Estimated by a model fitted to DFT

Formula  Space group  Case  Functional  Remark  Result
zircon (ZrSiO₄)  -  Sr_Si-Li_Si pair  surrogate DFT-HSE06  -  complex binding energy (positive if bound) for Li_Si (q = -1) + Sr_Si (q = -2) -> (Li_Si–Sr_Si) (q = -3) 0.84 eV
theta-Al2O3  C2/m  Sr on Al's site next to interstitial H  ML-estimated DFT-HSE06  -  complex binding energy (positive if bound) for neutral pair from neutral constituents 5.37 eV
quartz-type germanium oxide  -  Feᵢ-Clᵢ pair  ML-estimated DFT-HSE06  -  complex binding energy (positive if bound) for neutral pair from neutral constituents 1.7 eV
ordered Hf₀.₅Zr₀.₅O₂  Pc  W_Hf-Cu_Hf pair, an ordered alloy  ML-estimated DFT-HSE06  -  complex binding energy (positive if bound) for Cu_Hf (q = -3) + W_Hf (q = -1) -> (Cu_Hf–W_Hf) (q = -4) -0.16 eV
gallium monoarsenide (GaAs)  -  vacancy-mediated tungsten diffusion on the gallium sublattice, net charge 0  ML-DFT-HSE06  -  migration barrier 2.33 eV
hafnium(IV) silicate (HfSiO₄)  I4₁/amd  Clᵢ-Al_Hf pair  ML-DFT-HSE06  -  complex binding energy (positive if bound) for Al_Hf (q = -1) + Clᵢ (q = +1) -> (Al_Hf–Clᵢ) (q = 0) 1.56 eV
2H-tungsten(IV) selenide  P6₃/mmc  Ge_W-Al_W pair  estimated DFT-HSE06  -  complex binding energy (positive if bound) for Al_W (q = 0) + Ge_W (q = 0) -> (Al_W–Ge_W) (q = 0) 0.2 eV
cubic diamond (carbon)  -  Cuᵢ-Al_C pair  estimated DFT-HSE06  -  complex binding energy (positive if bound) for Al_C (q = -1) + Cuᵢ (q = 0) -> (Al_C–Cuᵢ) (q = -1) 0.4 eV
rutile tin(IV) oxide  -  vacancy-mediated tellurium diffusion on the oxygen sublattice, net charge 0  estimated DFT-r2SCAN  -  migration barrier 3.35 eV
tetragonal zirconium oxide  -  vacancy-mediated lutetium diffusion on the zirconium sublattice, net charge -5  ML-DFT-r2SCAN  -  migration barrier 3.14 eV
2H-molybdenum(IV) sulfide  -  Sr_Mo-Na_Mo pair  ML-DFT-HSE06  shallow levels aren't counted  trap level E_t − E_v (-/2-) 0.97 eV
Ga2O3  C2/m  As migration by the interstitial mechanism, β-phase, charge +1  ML-DFT-r2SCAN  -  migration barrier 0.51 eV